# A fitted model's guesses for possibly hypothetical materials

an ML model of a dielectric-dependent hybrid + SOC gives BiAlxY1−xO3 (x = 0.75)/NaSbO3, (001) orientation, at the in-plane lattice constant of Ba0.5Pb0.5GeO3 (remark: this method failed a lab check) a valence band lineup (first layer measured from the second layer) of 1.47 eV.
ML-r2SCAN gives an isolated Si solute atom in alpha-Cr a solution enthalpy referenced to the pure solute element of -0.51 eV.
ML-r2SCAN gives Ba4La3Ti3Ni3Au7 in P-3m1 a bulk modulus B of 50.4 GPa.
ML-r2SCAN+rVV10 with HSE06 band edges gives the Rh(100)–1L-PdSe2 interface (remark: this method failed a lab check) a φBn of 0.97 eV.
ML-r2SCAN predicts that Pb26BeS27 in R3m has a conduction-band effective mass of 0.268 m_0.
ML-r2SCAN+rVV10 gives a (001)-oriented surface of YBi2O4Cl in P4/mmm an ionisation energy of 7.03 eV.
ML-r2SCAN gives KLi4BeH7 in P63mc an estimated E_gap of 4.73 eV.
ML-HSE06 predicts that C8H8Mn3I3N6S in P-1 has an estimated E_gap of 3.73 eV.
ML-r2SCAN+rVV10 with HSE06 band edges predicts that a W(110) [Im-3m] contact on PdV2O6(210) [Pmna] (remark: this method failed a lab check) has a φBn of 0.73 eV.
ML-r2SCAN+rVV10 predicts that Fe2PtSnBi2 in P63/mmc has a heat of formation of 0.04 eV/atom.
ML-r2SCAN+rVV10 predicts that ThP(100) [Fm-3m]/Zn2SiO4(11-20) [R-3] (remark: this method failed a lab check) has a work of separation of 1.77 J/m2.
ML-r2SCAN predicts that amorphous Ta69S31 oxide (remark: a learned potential made the glass) has a ΔEf of -2.63 eV/atom.
ML-r2SCAN predicts that a (001)-oriented surface of Y4ScS7 in Cm has a work function of 3.83 eV.
ML-r2SCAN gives a (011)-oriented surface of MgSc2Al2O7 in P21/m an ionisation energy of 6.32 eV.
ML-r2SCAN+rVV10 gives Li(110) [Im-3m]/Ag3PSe4(010) [Pmn21] (remark: this method failed a lab check) a work of separation of 1.91 J/m2.
an ML model of a dielectric-dependent hybrid + SOC predicts that BaZrxSn1−xO3 (x = 0.5)/LaScO3, (001) orientation, at the in-plane lattice constant of Sr0.5Pb0.5SnO3 (remark: this method failed a lab check) has a valence band lineup (first layer measured from the second layer) of -0.56 eV.
ML-r2SCAN+rVV10 gives Bi2Al4O9(010) [Pbam]/BaSnO3(100) [Pm-3m] (remark: this method failed a lab check) a work of separation of 0.79 J/m2.
ML-HSE06 gives (Al2O3)0.282(MgO)0.538(SrO)0.179 glass (remark: a learned potential made the glass) an estimated energy gap including band tails of 4.72 eV.
ML-r2SCAN gives TiNb4N4 in I4/m an estimated E_gap of 0.00 eV.
ML-r2SCAN gives Lu2In2Pd3S9 in C2/c a direction-averaged phonon thermal conductivity of the isotopically pure crystal at room temperature from the Boltzmann transport equation with r2SCAN of 2.20 W m⁻¹ K⁻¹.
ML-r2SCAN predicts that MgZr5In4 in P4/mmm has a modulus of rigidity of 50 GPa.
ML-r2SCAN predicts that the (110) surface of GaGe2 in I4/mmm has a work function of 4.49 eV.
ML-r2SCAN gives Sr6Sn2Br3Cl in P-1 a direction-averaged phonon thermal conductivity of the isotopically pure crystal at room temperature from the Boltzmann transport equation with r2SCAN of 0.59 W m⁻¹ K⁻¹.
ML-HSE06 predicts that (MgO)0.624(SiO2)0.317(Y2O3)0.058 glass (remark: a learned potential made the glass) has an estimated energy gap including band tails of 5.19 eV.